ML estimates for known or invented materials (not first-principles results)

With ML-r²SCAN with HSE06 band edges, we obtain for Co on Mg's site in SrMg2S3 (P-3m1) (remark: further charges may be stable) an acceptor level (0/−) above Ev of 2.48 eV.
With ML-r2SCAN, we obtain for the (20-21) surface of B2CeDy3 (P6/mmm) a workfunction of 2.84 eV.